Estimated by a model fitted to DFT

beta-Ga2O3, nearest-neighbor pair of a Ga atom at an interstitial site and interstitial Co | ML-HSE06 (remark: shallow levels aren't counted) | E(+5/+4) − E_VBM: 1.87 eV
α-quartz SiO2, extra, interstitial F atom paired with interstitial N | ML-HSE06 (remark: shallow levels aren't counted) | E(-1/-2) − E_VBM: 4.99 eV
4H-SiC [P63mc], Bi on Si's site next to Cl on Si's site | ML-estimated HSE06 (remark: shallow levels aren't counted) | E(+3/+2) − E_VBM: 0.56 eV
rutile SnO2 [P42/mnm], 1NN complex of the Sb_Sn substitutional defect with Fe at an interstitial site | ML-HSE06 (remark: shallow levels aren't counted) | position of the +2/+1 level above the VBM: 2.25 eV